Machine-learning estimates for materials that may not exist (not calculations):

ML-r2SCAN run on PdPtZnIn (F-43m) finished: optical dielectric constant (real part, 633 nm) = -7
ML-r2SCAN run on Mg₃Te (Pm3̄m) finished: optical dielectric constant (real part, 633 nm) = -8
ML-r2SCAN run on Zn₂Ga₂Ni (P4/mbm) finished: optical dielectric constant (real part, 633 nm) = -13
ML-r2SCAN run on V₆PS₂ (C2/m) finished: optical dielectric constant (real part, 633 nm) = -1
ML-r2SCAN run on BaOs₂P₂ (I4/mmm) finished: optical dielectric constant (real part, 633 nm) = 7
ML-r2SCAN run on Ba₂CaYSn₆ (P2₁/c) finished: optical dielectric constant (real part, 633 nm) = 3
ML-r2SCAN run on CeFe₄Al₈ (I4/mmm) finished: optical dielectric constant (real part, 633 nm) = 1
ML-r2SCAN run on CaZnIn₅ (P4/mmm) finished: optical dielectric constant (real part, 633 nm) = -24
ML-r2SCAN run on Mg₂Ir (Fd3̄m) finished: optical dielectric constant (real part, 633 nm) = 0
ML-r2SCAN run on YHf₂Ir₃ (Pmma) finished: optical dielectric constant (real part, 633 nm) = -1
ML-r2SCAN run on LaMn2Si2 (I4/mmm) finished: optical dielectric constant (real part, 633 nm) = 8
ML-r2SCAN run on Ti2GaSi (R-3m) finished: optical dielectric constant (real part, 633 nm) = 4
ML-r2SCAN run on YbAgSn (P6̄2m) finished: optical dielectric constant (real part, 633 nm) = 7
ML-r2SCAN run on Th₃MgAs₆Pt₂ (P1) finished: optical dielectric constant (real part, 633 nm) = 12
ML-r2SCAN run on ordered Ta₀.₅Nb₂.₅B (I4/mmm) finished: optical dielectric constant (real part, 633 nm) = 0
ML-r2SCAN run on ScHfPTe (R3m) finished: optical dielectric constant (real part, 633 nm) = 4
ML-r2SCAN run on ScGa₅Al₂ (P4/mmm) finished: optical dielectric constant (real part, 633 nm) = -28
ML-r2SCAN run on Sc₂Cu₅Ga (Amm2) finished: optical dielectric constant (real part, 633 nm) = -5
ML-r2SCAN run on La₂Ti₅Ga₄ (Fmmm) finished: optical dielectric constant (real part, 633 nm) = 2
ML-r2SCAN run on Mg₃Cd₂Fe₂ (C2/m) finished: optical dielectric constant (real part, 633 nm) = -8
ML-r2SCAN run on Ca2BiSn6 (Amm2) finished: optical dielectric constant (real part, 633 nm) = -12
ML-r2SCAN run on Pd₅S₅Au₂ (C2/m) finished: optical dielectric constant (real part, 633 nm) = 1
ML-r2SCAN run on La₆In₆Ga₆Ag (P1) finished: optical dielectric constant (real part, 633 nm) = -2
ML-r2SCAN run on In₄GeP (P4/mmm) finished: optical dielectric constant (real part, 633 nm) = -6
ML-r2SCAN run on V₃Au₂Ti₉ (Immm) finished: optical dielectric constant (real part, 633 nm) = 0
ML-r2SCAN run on Rh₃Pd₂Ga₇ (Cmmm) finished: optical dielectric constant (real part, 633 nm) = -2
ML-r2SCAN run on Y₂Ga₂Sn (P4/mbm) finished: optical dielectric constant (real part, 633 nm) = 0
ML-r2SCAN run on Ti8FeNi3 (P4/mmm) finished: optical dielectric constant (real part, 633 nm) = -1
ML-r2SCAN run on Pt₂Zn₄GaAl (P6̄m2) finished: optical dielectric constant (real part, 633 nm) = 6
ML-r2SCAN run on Sc₄VFe₅ (P4/mmm) finished: optical dielectric constant (real part, 633 nm) = 0
ML-r2SCAN run on Mg3Ni9AlB2 (P-3m1) finished: optical dielectric constant (real part, 633 nm) = -9
ML-r2SCAN run on Ba₂Ni₄GaGe₃ (P4̄m2) finished: optical dielectric constant (real part, 633 nm) = -6